## CaZrO3/PbHf0.25Ge0.75O3 heterostructure, strained to GdScO3 (001)
an ML model of a dielectric-dependent hybrid with spin–orbit coupling results
remark: this method failed a lab check
conduction band lineup (PbHf0.25Ge0.75O3 measured from CaZrO3): -2.00 eV

## PbSnO3/CaHfO3 heterostructure, strained to KNbO3 (001)
an ML model of a dielectric-dependent hybrid with spin–orbit coupling results
remark: this method failed a lab check
conduction band lineup (CaHfO3 measured from PbSnO3): 2.74 eV

## β-Al1.5Ga0.5O3/β-Ga2O3 heterostructure, strained to β-Ga2O3 (010)
an ML model of a dielectric-dependent hybrid with spin–orbit coupling results
remark: this method failed a lab check
conduction band lineup (β-Ga2O3 measured from β-Al1.5Ga0.5O3): -1.45 eV

## SrZr0.75Ge0.25O3/CaHf0.5Sn0.5O3 on KSbO3(001)
an ML model of a dielectric-dependent hybrid with spin–orbit coupling results
remark: this method failed a lab check
conduction band lineup (CaHf0.5Sn0.5O3 measured from SrZr0.75Ge0.25O3): 0.49 eV

## KTaO3/Sr0.5Ca0.5Zr0.5Hf0.5O3 heterostructure, strained to SrTiO3 (001)
an ML model of a dielectric-dependent hybrid with spin–orbit coupling results
remark: this method failed a lab check
conduction band lineup (Sr0.5Ca0.5Zr0.5Hf0.5O3 measured from KTaO3): 2.29 eV

## SrSn0.25Ti0.75O3/BiIn0.25Lu0.75O3 heterostructure, strained to PbSn0.5Ti0.5O3 (001)
an ML model of a dielectric-dependent hybrid with spin–orbit coupling results
remark: this method failed a lab check
conduction band lineup (BiIn0.25Lu0.75O3 measured from SrSn0.25Ti0.75O3): 1.00 eV

## LaScO3/BaSnO3 heterostructure, strained to PrScO3 (001)
an ML model of a dielectric-dependent hybrid with spin–orbit coupling results
remark: this method failed a lab check
conduction band lineup (BaSnO3 measured from LaScO3): -3.33 eV

## β-Al1.25Ga0.75O3/β-Al0.75In0.25GaO3 heterostructure, strained to β-Al0.5Ga1.5O3 (001)
an ML model of a dielectric-dependent hybrid with spin–orbit coupling results
remark: this method failed a lab check
conduction band lineup (β-Al0.75In0.25GaO3 measured from β-Al1.25Ga0.75O3): -0.72 eV

## BiGaO3/BaHf0.25Ge0.75O3 heterostructure, strained to CaZr0.75Ti0.25O3 (001)
an ML model of a dielectric-dependent hybrid with spin–orbit coupling results
remark: this method failed a lab check
conduction band lineup (BaHf0.25Ge0.75O3 measured from BiGaO3): -0.49 eV

## AgNbO3/KNbO3 heterostructure, strained to NaSbO3 (001)
an ML model of a dielectric-dependent hybrid with spin–orbit coupling results
remark: this method failed a lab check
conduction band lineup (KNbO3 measured from AgNbO3): -0.09 eV

## Sr0.5Pb0.5HfO3/BiScO3 heterostructure, strained to LaGa0.25Sc0.75O3 (001)
an ML model of a dielectric-dependent hybrid with spin–orbit coupling results
remark: this method failed a lab check
conduction band lineup (BiScO3 measured from Sr0.5Pb0.5HfO3): -0.55 eV

## Ba0.5Pb0.5SnO3/BaZrO3 on PrScO3(001)
an ML model of a dielectric-dependent hybrid with spin–orbit coupling results
remark: this method failed a lab check
conduction band lineup (BaZrO3 measured from Ba0.5Pb0.5SnO3): 1.77 eV

## SrHf0.5Ti0.5O3/Sr0.5Pb0.5Sn0.75Ge0.25O3 on NdGaO3(001)
an ML model of a dielectric-dependent hybrid with spin–orbit coupling results
remark: this method failed a lab check
conduction band lineup (Sr0.5Pb0.5Sn0.75Ge0.25O3 measured from SrHf0.5Ti0.5O3): -1.03 eV

## Ba0.5Pb0.5TiO3/Ba0.5Pb0.5SnO3 heterostructure, strained to CaHfO3 (001)
an ML model of a dielectric-dependent hybrid with spin–orbit coupling results
remark: this method failed a lab check
conduction band lineup (Ba0.5Pb0.5SnO3 measured from Ba0.5Pb0.5TiO3): -0.20 eV

## La0.5Bi0.5InO3/BaZrO3 heterostructure, strained to BaSnO3 (001)
an ML model of a dielectric-dependent hybrid with spin–orbit coupling results
remark: this method failed a lab check
conduction band lineup (BaZrO3 measured from La0.5Bi0.5InO3): 0.31 eV

## PbSn0.75Ti0.25O3/SrZr0.75Sn0.25O3 heterostructure, strained to Sr0.5Ca0.5SnO3 (001)
an ML model of a dielectric-dependent hybrid with spin–orbit coupling results
remark: this method failed a lab check
conduction band lineup (SrZr0.75Sn0.25O3 measured from PbSn0.75Ti0.25O3): 1.87 eV